Predictions of a model fitted to DFT for materials that may not exist.

When the Fm-3m LaSb(100)/Fd-3m Ge(100) interface is calculated with ML-r2SCAN+rVV10 with HSE06 band edges (remark: this method failed a lab check), the n-type Schottky barrier is 0.6 eV.
When Zn6CdSn(BO3)6 (R-3, no. 148) (300 K) is calculated with ML-r2SCAN, the monoisotopic lattice thermal conductivity is 5 W/m-K.
When ordered KLiAgSb0.5As0.5 (P2_1/m, no. 11) is calculated with ML-r2SCAN+rVV10, the predicted energy gap is 1.0 eV.
We ran ML-r2SCAN+rVV10 with HSE06 band edges on the Fd-3m ZrMo2(100)/P-3m1 MgBr2(0001) interface (remark: this method failed a lab check) and found that its n-type Schottky barrier is 0.5 eV.
We ran ML-r2SCAN+U on Ti and V on each other's sites in TiVO4 (C2/m) (charge: 0) and found that its antisite pair formation energy (nearby sites) is 0.0 eV.
We ran ML-r2SCAN on the Sn4As3/GaSb(100) contact and found that its specific interfacial energy is 0.4 J/m².
We ran ML-r2SCAN+U on Ti4FeO7F5 (P2_1/m, no. 11) and found that its mh is 4 mₑ.
We ran ML-HSE06 on BaLa2ZnS5(112) (I4/mcm, no. 140) (from the bulk band edges) and found that its ionization energy is 5.9 eV.
We ran ML-r2SCAN on the a-Al2O3/crystalline AlBeN2 interface, with 4.5 O/nm² at the interface (remark: a learned potential made the glass; this method failed a lab check) and found that its effective workfunction Φ_eff is 4.5 eV.
When the a-SiO2/Mo3Pt interface is calculated with ML-r2SCAN (remark: a learned potential made the glass), the work of adhesion Wad for rigid separation is 1.3 J/m².
When Pd5B2 on Cd2SeTe(001) is calculated with ML-r2SCAN, the specific interfacial energy is 0.7 J/m².
We ran ML-HSE06 + spin-orbit coupling on Zn0.3125Cd0.6875Se/MgSe0.9375Te0.0625 on InP(110) (remark: this method failed a lab check) and found that its valence-band offset (first layer minus the second layer) is 0.6 eV.
When YSc2Al9 (P6_3/mmc, no. 194) is calculated with ML-r2SCAN, the E_f is -0.4 eV atom⁻¹.
We ran an ML model of a dielectric-dependent hybrid + spin-orbit coupling on AgNbO3/PbZr0.25Ge0.75O3 on PbSnO3(001) (remark: this method failed a lab check) and found that its valence-band offset (first layer minus the second layer) is 0.1 eV.
We ran ML-r2SCAN+rVV10 on amorphous Si13Ti87 (remark: a learned potential made the glass) and found that its modulus of elasticity in tension is 112 GPa.
We ran ML-r2SCAN+rVV10 on WMoSe2S2 (P-6m2) (at 300 K) and found that its monoisotopic lattice thermal conductivity is 70 W/m-K.
When ordered BeAs0.5P0.5 (P2_12_12_1, no. 19) (temperature: 300) is calculated with ML-r2SCAN, the isotropic average of the lattice thermal conductivity tensor at room temperature without isotopic disorder (phonon Boltzmann equation, r2SCAN meta-GGA) is 26 W/m-K.
We ran ML-r2SCAN+rVV10 on Sb/Si site exchange in GaSiSb2Te5 (R-3m, no. 166) (charge: 0) and found that its antisite pair formation energy (nearby sites) is 0.2 eV.
When Nd6Al9NiIr6 (P4mm, no. 99) is calculated with ML-PBEsol, the compression modulus is 110 GPa.
We ran ML-r2SCAN+rVV10 with HSE06 band edges on Ru(0001) in contact with ZnO(11−20) and found that its n-type Schottky barrier is 0.2 eV.
We ran an ML model of a dielectric-dependent hybrid + spin-orbit coupling on PbZr0.75Ti0.25O3/PbTiO3 on KTa0.5Nb0.5O3(001) (remark: this method failed a lab check) and found that its conduction-band offset (second layer minus the first layer) is -0.6 eV.
We ran ML-r2SCAN, quasi-harmonic to first order on ScRh3 (Pmma, no. 51) and found that its direction-averaged linear expansion coefficient αL(300 K) computed with the r2SCAN functional is 9 ppm/°C.
We ran ML-r2SCAN on tetracobalt nitride(131) (Cmce, no. 64) and found that its workfunction is 4.8 eV.
When the (11-22) surface of Rb3Er(AsO4)2 (P-3m1) (from the bulk band edges) is calculated with ML-r2SCAN (remark: 4f levels left out), the ionization energy is 5.7 eV.